A fitted model's guesses for known or invented materials (not calculations):

With ML-r²SCAN and HSE06, we obtain for Br2Cu3O2 (space group P2_1/c) a high-frequency relative permittivity of 4.7.
With ML-r²SCAN+rVV10 and PBEsol, we obtain for BaGdRbTe3 (barium gadolinium rubidium telluride) (space group Cmcm) a high-frequency relative permittivity of 6.6.
Calculations on AlFeO12Sb2Tc2 (space group P1) with ML-HSE yield a high-frequency relative permittivity of 5.2.
Calculations on ordered AlSb0.125P0.875 (space group F-43m) with ML-r²SCAN yield a high-frequency relative permittivity of 7.8.
Calculations on ordered K0.5Na0.5S2 (space group I-42d) with ML-r²SCAN yield an electronic dielectric permittivity ε_el (r2SCAN meta-GGA) of 3.8.
Calculations on As2HfLaMgO10 (space group P1) with ML-HSE yield a high-frequency relative permittivity of 3.4.
With ML-HSE, we obtain for ordered Cu2Ge0.25Si0.75O4 (space group C222) a high-frequency relative permittivity of 3.6.
With ML-HSE, we obtain for ordered CuBTe0.25S1.75 (space group P2) a high-frequency relative permittivity of 7.3.
With ML-HSE, we obtain for La4S4SeTe2 (space group C2/m) a high-frequency relative permittivity of 6.7.
Calculations on SrBi2O6 (strontium bismuth oxide) (space group P-31m) with ML-HSE06, on the structure from r²SCAN yield a high-frequency dielectric constant (HSE06) of 3.8.
With ML-HSE, we obtain for Na6Sr4PdC11 (sodium strontium palladium carbide) (space group Amm2) a high-frequency relative permittivity of 4.9.
With ML-HSE, we obtain for SrLaTcN4 (strontium lanthanum technetium nitride) (space group P2_1/m) a high-frequency relative permittivity of 5.2.